Learned estimates of DFT results for real and hypothetical materials (not simulated directly)

ML-HSE06 with spin–orbit coupling run on junction between Ge0.0625Si0.9375 and Ge0.53125Si0.46875 (substrate: Si0.75Ge0.25(110)) (remark: this method failed a lab check) finished: electron barrier from the first layer into the second = 0.21 eV
ML-HSE06 with spin–orbit coupling run on junction between Ge0.65625Si0.34375 and Ge0.3125Si0.6875 (substrate: Si(001)) (remark: this method failed a lab check) finished: electron barrier from the first layer into the second = -0.13 eV
ML-HSE06 with spin–orbit coupling run on junction between Hg0.125Zn0.6875Cd0.1875S0.3125Se0.6875 and Si (substrate: Si(001)) (remark: this method failed a lab check) finished: electron barrier from the first layer into the second = 0.04 eV
ML-HSE06 with spin–orbit coupling run on junction between InSb and Al0.4375In0.5625Sb (substrate: GaSb(001)) (remark: this method failed a lab check) finished: electron barrier from the first layer into the second = 0.49 eV
ML-HSE06 with spin–orbit coupling run on junction between In0.1875Ga0.8125As0.5625P0.4375 and AlP0.1875As0.8125 (substrate: GaAs(001)) (remark: this method failed a lab check) finished: electron barrier from the first layer into the second = -0.04 eV
ML-HSE06 with spin–orbit coupling run on GaAs0.9375P0.0625/AlAs0.25P0.75 on GaAs0.3125P0.6875(001) (remark: this method failed a lab check) finished: electron barrier from the first layer into the second = -0.49 eV
ML-HSE06 with spin–orbit coupling run on junction between In0.25Ga0.75As0.4375P0.5625 and Al0.0625Ga0.9375As0.8125P0.1875 (substrate: Hg0.5625Zn0.4375S(110)) (remark: this method failed a lab check) finished: electron barrier from the first layer into the second = 0.05 eV
ML-HSE06 with spin–orbit coupling run on junction between Al0.6875In0.3125As and GaP0.125As0.875 (substrate: GaAs(110)) (remark: this method failed a lab check) finished: electron barrier from the first layer into the second = -0.05 eV